rhombohedral InNaSeS (R3m) by ML-DD-r2SCANH with spin-orbit coupling -> estimated VBM–CBM gap 2.45 eV